Machine-learning estimates, not calculations

Within ML-predicted HSE06 hybrid DFT, B on Al's site next to N on Al's site in wurtzite AlN (space group P63mc) is found to have a binding energy (positive if they attract) (B_Al(0) + N_Al(0) → B_Al–N_Al(0)) of 0.87 eV.
Within ML-predicted r2SCAN meta-GGA, Ta migration by the vacancy mechanism in In2O3 (space group Ia-3) (bixbyite, on In's site, paired with a vacancy of In, charge -1) is found to have a migration barrier of 3.18 eV.
Within ML-HSE06 hybrid DFT, Ga<sub>i</sub> migration in LiTaO<sub>3</sub> (space group R3c, #161) (rhombohedral, singly positive) is found to have a migration barrier of 1.09 eV.
Within surrogate r2SCAN meta-GGA, Zr<sub>i</sub> migration in ordered Si<sub>0.5</sub>Ge<sub>0.5</sub> (space group F-43m, #216) (ordered zinc-blende, doubly positive) is found to have a migration barrier of 1.91 eV.
Within surrogate HSE06 hybrid DFT, a tin–vacancy defect pair (Sn<sub>C</sub>–Va<sub>Si</sub>) in 4H-SiC (space group P6<sub>3</sub>mc, #186) (remark: shallow levels aren't counted) is found to have a transition level below conduction band (-1/-2) of 0.72 eV.
A nitrogen–zirconium defect pair (N<sub>O</sub>–Zr<sub>Ga</sub>) in InGaZnO<sub>4</sub> (space group P2/m, #10) (an ordered alloy) was studied in ML-HSE06 hybrid DFT (remark: shallow levels aren't counted), where its transition level above valence band (+6/+5) equals 0.21 eV.
Ca migration by the vacancy mechanism in TiO2 (space group I41/amd) (anatase, on Ti's site, paired with a vacancy of Ti, charge -6) was studied in ML-estimated HSE06 hybrid DFT, where its migration barrier equals 2.17 eV.
Within ML-predicted r2SCAN meta-GGA, O<sub>i</sub> migration in GaAs (space group F-43m, #216) (zinc-blende, net charge 0) is found to have a migration barrier of 1.94 eV.